{"formula": "cubic zinc selenide (100) on top of gallium selenide (0001) (P6_3/mmc)", "xc": "ML-r2SCAN+rVV10 with HSE06 band edges", "band offset VBM(ZnSe) − VBM(GaSe) [eV]": 0.47}
{"formula": "cubic magnesium stannide (111) on top of cubic tetracalcium trialuminate (100)", "xc": "ML-r2SCAN+rVV10 with HSE06 band edges", "band offset VBM(Mg2Sn) − VBM(Ca4Al6O13) [eV]": 4.99}
{"formula": "cubic rubidium sulfide (111) on top of rhombohedral barium orthovanadate (0001)", "xc": "ML-r2SCAN+rVV10 with HSE06 band edges", "band offset VBM(Rb2S) − VBM(Ba3V2O8) [eV]": 2.13}
{"formula": "C2221 Y3TaO7(010) on R3c BiAlO3(11-20)", "xc": "ML-r2SCAN+rVV10 with HSE06 band edges", "band offset VBM(Y3TaO7) − VBM(BiAlO3) [eV]": 0.38}
{"formula": "Fm-3m K2SnCl6(111) on Pnma TaPO5(010)", "xc": "ML-r2SCAN+rVV10 with HSE06 band edges", "band offset VBM(K2SnCl6) − VBM(TaPO5) [eV]": 0.48}
{"formula": "trigonal silica (10-10) on top of cubic YNiBi (110)", "xc": "ML-r2SCAN+rVV10 with HSE06 band edges", "band offset VBM(SiO2) − VBM(YNiBi) [eV]": -4.69}
{"formula": "I-42d ZnSnSb2(110) on F-43m GaP(110)", "xc": "ML-r2SCAN+rVV10 with HSE06 band edges", "band offset VBM(ZnSnSb2) − VBM(GaP) [eV]": 0.82}
{"formula": "hexagonal zinc oxide (0001)A on top of cubic beryllium telluride (100), lattice match 2", "xc": "ML-r2SCAN+rVV10 with HSE06 band edges", "band offset VBM(ZnO) − VBM(BeTe) [eV]": -2.08}
{"formula": "trigonal samarium oxysulfide (01-11) on top of tetragonal hafnium oxide (100)", "xc": "ML-r2SCAN+rVV10 with HSE06 band edges", "remark": "4f levels left out", "band offset VBM(Sm2O2S) − VBM(HfO2) [eV]": 1.34}
{"formula": "cubic boron nitride (110) on top of orthorhombic Si2CN4 (100)", "xc": "ML-r2SCAN+rVV10 with HSE06 band edges", "band offset VBM(BN) − VBM(Si2CN4) [eV]": -0.03}
{"formula": "cubic xenon (110) on top of cubic silicon (110)", "xc": "ML-r2SCAN+rVV10 with HSE06 band edges", "band offset VBM(Xe) − VBM(Si) [eV]": -2.97}
{"formula": "orthorhombic Ca3GeO (001) on top of orthorhombic BiGaO3 (001)", "xc": "ML-r2SCAN+rVV10 with HSE06 band edges", "band offset VBM(Ca3GeO) − VBM(BiGaO3) [eV]": 3.16}
{"formula": "hexagonal Zr2N2S (0001) on top of orthorhombic AlGaN2 (100) [wurtzite (11-20)]", "xc": "ML-r2SCAN+rVV10 with HSE06 band edges", "band offset VBM(Zr2N2S) − VBM(AlGaN2) [eV]": 1.15}
{"formula": "rhombohedral iridium trifluoride (10-14) on top of cubic lutetium oxide (110)", "xc": "ML-r2SCAN+rVV10 with HSE06 band edges", "band offset VBM(IrF3) − VBM(Lu2O3) [eV]": 1.25}
{"formula": "cubic Ca3PN (110) on top of cubic SiGe (110)", "xc": "ML-r2SCAN+rVV10 with HSE06 band edges", "band offset VBM(Ca3PN) − VBM(SiGe) [eV]": -0.15}
{"formula": "orthorhombic yttrium fluoride (010) on top of cubic silicon (111)", "xc": "ML-r2SCAN+rVV10 with HSE06 band edges", "band offset VBM(YF3) − VBM(Si) [eV]": -6.47}
{"formula": "Pm-3m KMgF3(100) on P42/n Ag4SiO4(101)", "xc": "ML-r2SCAN+rVV10 with HSE06 band edges", "band offset VBM(KMgF3) − VBM(Ag4SiO4) [eV]": -3.53}
{"formula": "cubic lead sulfide (100) on top of rhombohedral RbDyO2 (10-14)", "xc": "ML-r2SCAN+rVV10 with HSE06 band edges", "remark": "4f levels left out", "band offset VBM(PbS) − VBM(RbDyO2) [eV]": 1.89}
{"formula": "cubic strontium telluride (100) on top of orthorhombic bismuth trifluoride (101)", "xc": "ML-r2SCAN+rVV10 with HSE06 band edges", "band offset VBM(SrTe) − VBM(BiF3) [eV]": 4.18}
{"formula": "tetragonal lanthanum oxychloride (001) on top of cubic copper tantalum selenide (100)", "xc": "ML-r2SCAN+rVV10 with HSE06 band edges", "band offset VBM(LaOCl) − VBM(Cu3TaSe4) [eV]": -2.56}
{"formula": "orthorhombic cobalt sulfarsenide (010) on top of orthorhombic Bi2MoO6 (110)", "xc": "ML-r2SCAN+rVV10 with HSE06 band edges", "band offset VBM(CoAsS) − VBM(Bi2MoO6) [eV]": 1.23}
{"formula": "Fm-3m CaSe(100) on P-43m Cu3NbS4(100)", "xc": "ML-r2SCAN+rVV10 with HSE06 band edges", "band offset VBM(CaSe) − VBM(Cu3NbS4) [eV]": 0.72}
{"formula": "tetragonal InGaAs2 (112) [zincblende (110)] on top of cubic silicon (100), lattice match 2", "xc": "ML-r2SCAN+rVV10 with HSE06 band edges", "band offset VBM(InGaAs2) − VBM(Si) [eV]": 0.08}
{"formula": "trigonal magnesium bromide (0001) on top of cubic magnesium sulfide (100)", "xc": "ML-r2SCAN+rVV10 with HSE06 band edges", "band offset VBM(MgBr2) − VBM(MgS) [eV]": -2.13}